# Learned estimates of DFT results for materials that may not exist

Formula; Symmetry; System; Theory; Remark; Result
indium arsenide; P63mc, hexagonal; Mn in an interstitial position; an ML model of the study of a defect (r²SCAN+rVV10, against HSE06's band edges); further charges may be stable; defect formation energy at mid-gap under the most favorable growth conditions 0.78 eV
Ba4F14GaIn; P4mm, tetragonal; -; ML-r²SCAN; -; formation energy -3.67 eV atom⁻¹
KLiBe2F6; C2/c; -; ML-r²SCAN; -; estimated bandgap 7.71 eV
NbSe4Sn; P-1, triclinic; -; ML-r²SCAN+rVV10; -; estimated bandgap 0.00 eV
interface of InAsSb (6.25% Sb) with InAlSb (25% In), (001) orientation, at the in-plane lattice constant of GaSb; -; -; ML-HSE06+SOC; this method failed a lab check; barrier height for holes going from InAs0.9375Sb0.0625 to In0.25Al0.75Sb -0.33 eV
In4Pt9Se6Te2; Ibca, orthorhombic; Pt-site vacancy; ML-HSE06; further charges may be stable; charge-state transition level (0/-) referenced to the VBM 0.36 eV
F27Ga2La3ScTi3; P-3m1, trigonal; (0001) face, from the bulk band edges; ML-HSE06; -; E_vac − E_VBM 6.15 eV
ordered Mg0.5Zn0.5Te; I-42d, tetragonal; antisite Te on the Zn sublattice; ML-r²SCAN+rVV10 with HSE06 band edges; further charges may be stable; charge-state transition level (0/-) referenced to the VBM 1.70 eV
Al4CN2O; Pmn21, orthorhombic; -; ML-r²SCAN; without LO-TO splitting; ω_max(Γ) 864 cm^-1
BaWO4(001) (scheelite type)/Au(111) interface; -; -; ML-r²SCAN+rVV10 with HSE06 band edges; -; n-SBH 2.97 eV
Al8La3Sc; Cm, monoclinic; -; ML-r²SCAN; -; estimated bandgap 0.00 eV
amorphous Si20Te44S24Se12; -; -; ML-r²SCAN+rVV10; a learned potential made the glass; formation energy -0.22 eV atom⁻¹
CsLuO3Rb2; C2/m, monoclinic; (111) face; ML-r²SCAN; -; E_vac − E_VBM 2.34 eV
Ti3CGe; Cmcm; (010) surface; ML-r²SCAN; -; E_surf 2.10 J/m2
Mn(SO3)2; P21/c; at 300 K; ML-r²SCAN+U; -; lattice thermal conductivity without isotope scattering 5.6 W m-1 K-1
Ga2Mg2O5; P2/m, monoclinic; (10-1) face; ML-r²SCAN; -; E_vac − E_VBM 6.15 eV